These calculated values have been blurred a little, so none is exact

approximate HSE06 hybrid DFT run on GaN, Mg–Fe defect pair (Mg_Ga–Fe_Ga) finished: (1-/0) acceptor level above the valence band = 0.51 eV
approximate HSE06 hybrid DFT run on monoclinic HfO2, Li–Ti defect pair (Li_i–Ti_Hf) finished: (1-/0) acceptor level above the valence band = 4.65 eV
approximate HSE06 hybrid DFT run on low quartz (SiO2), Ge–C defect pair (Ge_Si–C_O) (remark: C_O–Ge_Si(+3) can rearrange into a lower defect; C_O–Ge_Si(+3) has rearranged away from the named sites; C_O–Ge_Si(+3) may not be converged; C_O–Ge_Si can rearrange into a lower defect; the host may rearrange around C_O–Ge_Si(+3)) finished: E_bind (positive means attraction) for p-type limit, E_F = E_v = 1.68 eV
approximate HSE06 hybrid DFT run on monoclinic Ga2O3, Ti–Li defect pair (Ti_Ga–Li_Ga) finished: E_bind (positive means attraction) for Li_Ga²⁻ + Ti_Ga¹⁺ -> (Li_Ga-Ti_Ga)¹⁻ = 1.23 eV